Estimates, from a fitted model

Columns: ML-estimated static dielectric constant; ML-estimated bulk modulus B [GPa]
Ag1 N1 Sr1 is 17.5 69
K2 La2 O10 Zr3 is 30.7 116
Sc0.44In0.56N is 37.0 173
Ba3 Cl2 Gd2 S5 is 14.5 49.3
C3 N3 Ni4 O13 P3 is 5.9 68
Na1 Nb1 O4 Zn1 [P4322] is 13.5 102
Nb2 O8 Sr1 Zr1 [P2/c] is 24.6 133
Ga2 Ni2 O11 W3 is 14.0 200
Cr2 Ni1 Se4 is 19.4 66
As2 O11 S2 is 7.5 57
Nb1 S7 Y3 is 20.2 70
Ca1 Mg2 P2 is 13.2 58
Cu2 Eu1 Nb1 O6 is 20.3 112
MgCo2As4P2O18 is 7.6 77
In1 K1 O12 P4 [P21/c] is 5.9 39.3
Ba1 S3 Tc1 is 22.5 53